Estimated by a model fitted to DFT

hexagonal BN, Coᵢ diffusion, triply positive by estimated r2SCAN => migration barrier 0.84 eV
GaAs (space group F-43m), Mn migration by the vacancy mechanism, zinc-blende, on Ga's site, paired with a vacancy of Ga, charge -1 by ML-predicted r2SCAN => migration barrier 2.06 eV
rutile GeO₂, Gaᵢ diffusion, triply positive by surrogate r2SCAN => migration barrier 0.29 eV
In2O3 (space group Ia-3), Zr migration by the interstitial mechanism, bixbyite, charge +2 by ML-r2SCAN => migration barrier 1.85 eV
AlAs (aluminum arsenide), Cuᵢ diffusion, net charge 0 by ML-estimated r2SCAN => migration barrier 0.39 eV
rhombohedral YOF, vacancy-mediated tungsten diffusion on the yttrium sublattice, doubly negative by estimated HSE06 => migration barrier 3.52 eV
TiO2 (space group I41/amd), Pt migration by the interstitial mechanism, anatase, charge +4 by ML-estimated r2SCAN => migration barrier 1.84 eV
fluorite-type CoSi₂, vacancy-mediated lithium diffusion on the silicon sublattice by ML-r2SCAN => migration barrier 1.7 eV
rutile SnO₂, vacancy-mediated manganese diffusion on the tin sublattice, singly negative by ML-estimated HSE06 => migration barrier 3.39 eV
wurtzite BeO, Wᵢ diffusion, net charge 0 by surrogate r2SCAN => migration barrier 1.82 eV